At the ML-r²SCAN+rVV10 level, AlN(10−10) with an Au(001) overlayer (remark: this method failed a lab check) shows an interface separation energy of 1.9 J m⁻².

At the ML-r²SCAN+rVV10 level, Ba(110) on YF3(111) (β-YF3 structure) (remark: this method failed a lab check) shows an interface separation energy of 0.7 J m⁻².

According to ML-r²SCAN+rVV10, TiSi-terminated Ti5Si3(10−11) with a Pt(001) overlayer (remark: this method failed a lab check) has an interface separation energy of 5.3 J m⁻².

According to ML-r²SCAN+rVV10, ZnTiO3(0001) with an Ag(111) overlayer (remark: this method failed a lab check) has an interface separation energy of 0.9 J m⁻².